Estimates, from a fitted model

For each compound: ML-estimated fusion temperature [K]; ML-estimated θ_D [K]
Mn3Ni5 = 1500 430
Yb3Te6As7 = 1200 190
Rb3Y2Ge4 = 1200 200
Sm3HgH10 = 1100 320
NdBiAs3 = 1200 220
Sb2Cu = 760 240
HCBr3 = 270 130
K2GeO3 (potassium metagermanate) = 1300 330